Machine-learning estimates, not calculations

film of hexagonal LaZn₅ (10-10) on CuAu-type NbIr (100) | surrogate r²SCAN+rVV10 | ideal work of separation (W_sep): 3.71 J m-2
I4/mcm Hf2Si(001) on I-42d MgGeP2(110) | surrogate r²SCAN+rVV10 (remark: this method failed a lab check: work of separation) | ideal work of separation (W_sep): 3.31 J m-2
film of cubic TaIr₃ (100) on A15 W (100) | surrogate r²SCAN+rVV10 | ideal work of separation (W_sep): 6.06 J m-2
V-ended V₃Si (001)/NiAl (110) interface | surrogate r²SCAN+rVV10 (remark: this method has passed no lab check, and failed one on pairs that react) | separation work: 3.23 J m-2
film of cubic FeSi (100) on cubic KHgF₃ (110) | surrogate r²SCAN+rVV10 | ideal work of separation (W_sep): 2.17 J m-2
film of B2 PrCd (110) on orthorhombic Sr₂Ta₂O₇ (010) | surrogate r²SCAN+rVV10 (remark: this method failed a lab check: work of separation) | ideal work of separation (W_sep): 1.33 J m-2
film of cubic BaSnO₃ (110) on cubic NaCl (100) | surrogate r²SCAN+rVV10 | ideal work of separation (W_sep): 0.54 J m-2
film of NaCl-type InTe (110) on tetragonal Pr₂O₂Te (103) | surrogate r²SCAN+rVV10 (remark: this method failed a lab check: work of separation) | ideal work of separation (W_sep): 0.69 J m-2
Ta₃N₅ (110)/K (110) interface | surrogate r²SCAN+rVV10 (remark: this method failed its lab check) | separation work: 1.02 J m-2
film of orthorhombic Cu₂GeTe₃ (010) on orthorhombic Ca₂Si (011) | surrogate r²SCAN+rVV10 (remark: this method failed a lab check: work of separation) | ideal work of separation (W_sep): 1.6 J m-2
film of cubic TaN (100) on tetragonal Cs₂HgO₂ (001) | surrogate r²SCAN+rVV10 (remark: this method failed a lab check: work of separation) | ideal work of separation (W_sep): 0.47 J m-2
film of body-centered cubic W (100) on hexagonal MnBi (10-10) | surrogate r²SCAN+rVV10 | ideal work of separation (W_sep): 2.94 J m-2
film of tetragonal Si₃Ge (112) [diamond structure (110)] on orthorhombic Sb₂S₃ (100) | surrogate r²SCAN+rVV10 | ideal work of separation (W_sep): 1.21 J m-2
film of orthorhombic AgCuS (001) on cubic AlP (111)B | surrogate r²SCAN+rVV10 | ideal work of separation (W_sep): 2.4 J m-2
Im-3m Mo(100) on R-3m RbLaO2(0001) | surrogate r²SCAN+rVV10 (remark: this method failed a lab check: work of separation) | ideal work of separation (W_sep): 0.33 J m-2
film of tetragonal CrO₂ (110) on monoclinic Pt₆Si₅ (001) | surrogate r²SCAN+rVV10 | ideal work of separation (W_sep): 2.98 J m-2
ε-TaN-structured TaN (11−20)/Al (001) interface | surrogate r²SCAN+rVV10 (remark: this method has passed no lab check, and failed one on pairs that react) | separation work: 2.12 J m-2
K(110) on MoB2(01−12) (rhombohedral MoB2 structure) | surrogate r²SCAN+rVV10 (remark: this method has passed no lab check, and failed one on pairs that react) | separation work: 1.34 J m-2
film of hexagonal CuS (0001) on CrSi2-type NbGe₂ (10-10) | surrogate r²SCAN+rVV10 | ideal work of separation (W_sep): 2.12 J m-2
P21/c Ba2Bi2O5(10-1) on Fdd2 Sr3As4(010) | surrogate r²SCAN+rVV10 | ideal work of separation (W_sep): 0.84 J m-2
Fd-3m LaMg2(100) on I-42m Cu2CdSiTe4(001) | surrogate r²SCAN+rVV10 (remark: this method failed a lab check: work of separation) | ideal work of separation (W_sep): 2.14 J m-2
film of cubic YMg (100) on orthorhombic Gd₃NbO₇ (010) | surrogate r²SCAN+rVV10 (remark: this method failed a lab check: work of separation) | ideal work of separation (W_sep): 1.54 J m-2
Hf-ended SrHfO₃ (101)/Ti (0001) interface | surrogate r²SCAN+rVV10 (remark: this method failed a lab check: a work of adhesion's change between two substrates) | separation work: 2.19 J m-2
film of body-centered cubic Nb (110) on monoclinic TaSe₃ (10-1) | surrogate r²SCAN+rVV10 | ideal work of separation (W_sep): 2.44 J m-2